Estimated by a model fitted to DFT

estimated r²SCAN+rVV10 gives a film of TaSe3(001) [P2_1/m] on Cu2GeTe3(121) [Imm2] a work of separation W_sep of 0.49 J m⁻².
estimated r²SCAN+rVV10 predicts that a film of Fe3Si(111) [Fm-3m] on TiIr3(111) [Pm-3m] has a work of separation W_sep of 4.67 J m⁻².
estimated r²SCAN+rVV10 predicts that a film of Al2O3(100) [C2/m] on BaCu2O2(101) [I4_1/amd] has a work of separation W_sep of 0.49 J m⁻².
estimated r²SCAN+rVV10 gives a film of Ti3SiC2(0001) [P6_3/mmc] on AlB2(0001) [P6/mmm] a work of separation W_sep of 7.13 J m⁻².
estimated r²SCAN+rVV10 predicts that a film of Sr(0001) [P6_3/mmc] on AlP(110) [F-43m] (remark: this method failed a lab check: work of separation) has a work of separation W_sep of 1.28 J m⁻².
estimated r²SCAN+rVV10 predicts that the ZrO2-terminated cubic perovskite-structured BaZrO3(001)–Pt3Sn(111) interface (remark: this method failed a lab check: a work of adhesion's change between two substrates) has a work of separation W_sep of 1.14 J m⁻².
estimated r²SCAN+rVV10 gives Pm-3m VTc(100) on R-3m NaRhO2(10-14) (remark: this method failed a lab check: work of separation) a work of separation W_sep of 4.83 J m⁻².
estimated r²SCAN+rVV10 gives a film of TaNi3(100) [Pmmn] on Li2Te(110) [Fm-3m] (remark: this method failed a lab check: work of separation) a work of separation W_sep of 1.33 J m⁻².
estimated r²SCAN+rVV10 gives a film of Mo3Ga(110) [Pm-3n] on IrAs3(110) [Im-3] (remark: this method failed a lab check: work of separation) a work of separation W_sep of 3.81 J m⁻².
estimated r²SCAN+rVV10 gives a film of PdGe(101) [Pnma] on BeF2(10-11) [P3_121] (remark: this method failed a lab check: work of separation) a work of separation W_sep of 0.48 J m⁻².
estimated r²SCAN+rVV10 predicts that a film of Ta4N5(001) [I4/m] on Ti3AlC(100) [Pm-3m] has a work of separation W_sep of 3.5 J m⁻².
estimated r²SCAN+rVV10 predicts that a film of LaRu2(110) [Fd-3m] on NiSb2(010) [Pnnm] has a work of separation W_sep of 2.77 J m⁻².
estimated r²SCAN+rVV10 predicts that Pm-3m SmRh(100) on P6/mmm BaAg5(11-21) has a work of separation W_sep of 2.49 J m⁻².
estimated r²SCAN+rVV10 gives a film of K2UO4(001) [I4/mmm] on Li2CeN2(0001) [P-3m1] a work of separation W_sep of 0.72 J m⁻².
estimated r²SCAN+rVV10 gives a film of Zr3Te(110) [I-4] on Cu3NbS4(110) [P-43m] (remark: this method failed a lab check: work of separation) a work of separation W_sep of 2.89 J m⁻².
estimated r²SCAN+rVV10 predicts that a film of Co2Si(101) [Pnma] on Zn(0001) [P6_3/mmc] has a work of separation W_sep of 2.97 J m⁻².
estimated r²SCAN+rVV10 gives a film of CoB(001) [Pnma] on Zr5Te4(100) [I4/m] a work of separation W_sep of 1.93 J m⁻².
estimated r²SCAN+rVV10 gives AgMg(110) on Hf-ended SrHfO3(010) (orthorhombic perovskite structure) (remark: this method failed a lab check: a work of adhesion's change between two substrates) a work of separation W_sep of 1.07 J m⁻².
estimated r²SCAN+rVV10 gives P6/mmm SrAg5(0001) on Pm-3m TmIn3(111) a work of separation W_sep of 1.8 J m⁻².
estimated r²SCAN+rVV10 predicts that a film of Zr5Al3C(0001) [P6_3/mcm] on GeTe(111) [Fm-3m] (remark: this method failed a lab check: work of separation) has a work of separation W_sep of 2.49 J m⁻².
estimated r²SCAN+rVV10 predicts that a film of LaNbO4(110) [C2/c] on La2O3(0001) [P-3m1] has a work of separation W_sep of 1.14 J m⁻².
estimated r²SCAN+rVV10 gives a film of HfRu(110) [Pm-3m] on NiS(02-21) [R3m] a work of separation W_sep of 3.25 J m⁻².
estimated r²SCAN+rVV10 gives a film of TaSb2(20-1) [C2/m] on Mo5Si3(101) [I4/mcm] a work of separation W_sep of 2.37 J m⁻².
estimated r²SCAN+rVV10 predicts that a film of Ba4Sb2O(001) [I4/mmm] on ZrO2(001) [P4_2/nmc] has a work of separation W_sep of 0.74 J m⁻².
estimated r²SCAN+rVV10 gives I4/mmm WSi2(110) on Pm-3m SrTl(110) a work of separation W_sep of 2.07 J m⁻².
estimated r²SCAN+rVV10 predicts that a film of ErMg(100) [Pm-3m] on Ir2Si(001) [Pnma] has a work of separation W_sep of 4.18 J m⁻².
estimated r²SCAN+rVV10 predicts that a film of TiGa3(112) [I4/mmm] on Cd2GeAs4(001) [Pnma] (remark: this method failed a lab check: work of separation) has a work of separation W_sep of 1.26 J m⁻².
estimated r²SCAN+rVV10 predicts that a film of Ti5Al2C3(0001) [R-3m] on Pd7Se4(010) [P2_12_12] has a work of separation W_sep of 4.46 J m⁻².
estimated r²SCAN+rVV10 gives a film of SrHg(110) [Pm-3m] on CuInS2(103) [I-42d] (remark: this method failed a lab check: work of separation) a work of separation W_sep of 1.86 J m⁻².
estimated r²SCAN+rVV10 gives the Ti-terminated 211 MAX-structured Ti2GaC(0001)–Os(0001) interface (remark: this method has passed no lab check, and failed one on pairs that react) a work of separation W_sep of 5.77 J m⁻².
estimated r²SCAN+rVV10 predicts that a film of HoTe(100) [Fm-3m] on Ga2O3(10-11) [R-3c] (remark: this method failed a lab check: work of separation) has a work of separation W_sep of 1.83 J m⁻².
estimated r²SCAN+rVV10 predicts that a film of YSi2(11-20) [P6/mmm] on SrCN2(01-12) [R-3m] (remark: this method failed a lab check: work of separation) has a work of separation W_sep of 0.87 J m⁻².